NaInTe2 (I-42d), (110) surface by ML-DFT (r2SCAN) -> r²SCAN ΔE_ads(S) 0.21 eV
Tb-Rh-Sn compound TbRh2Sn (I4/mmm), (116) slab by an ML model of the study of adsorption in HSE06+D4 (starting from r2SCAN's structures) -> E_ads(O) from HSE06+D4 -0.60 eV
strontium bismuth tantalum oxide (Sr2BiTaO6) (P4mm), (001) slab by an ML model of the study of adsorption in HSE06 (starting from r2SCAN's structures) -> E_ad of H using HSE06 0.27 eV
SnCu2SeS2 (Cmc2_1), (100) slab by ML-RPBE -> RPBE adsorption energy of N 2.44 eV
Be-Ag-Pd-Au compound BeAg6Pd9Au (I4mm), (001) slab by ML-DFT (r2SCAN) -> r²SCAN ΔE_ads(F) 0.31 eV
CaB2As2 (P6_3/mmc), (11-20) slab by an ML model of the study of adsorption in HSE06 (starting from r2SCAN+rVV10's structures) -> E_ad of C using HSE06 3.56 eV
La4Co7Si6 (Im-3m), (100) surface by ML-RPBE -> RPBE adsorption energy of H -0.68 eV
lithium neodymium arsenide (Li3NdAs2) (P-3m1), (0001) slab by an ML model of the study of adsorption in HSE06+D4 (starting from r2SCAN's structures) -> CO adsorption energy (HSE06+D4) -0.45 eV